Estimates from a network trained on simulations for materials that may not exist (not first-principles results).

## Zr (P63/mmc), dilute Ni solute
ML-r²SCAN results
solution enthalpy referenced to the pure solute element: 0.60 eV